Estimated by a model fitted to DFT

formula & space group & case & functional & result \\
\hline
HfZrO4 & Pc & P_Hf substitution beside Be substituting for Hf, an ordered alloy & ML-predicted HSE06 & binding energy of the pair in charge state -5 -0.13 eV \\
α-Al2O3 & - & substitutional La on the Al sublattice next to S replacing an O atom & ML-predicted HSE06 & binding energy (positive if they attract) (between neutral defects) 0.35 eV \\
alpha-GaN & - & first-neighbour pair formed by the N_i defect and Br occupying one N site & estimated HSE06 & binding energy at E_F = mid-gap -0.08 eV \\
4H-SiC & - & substitutional Ge on the C site immediately neighbouring substitutional P on the Si site & surrogate HSE06 & binding energy (positive if they attract) (between neutral defects) 0.46 eV \\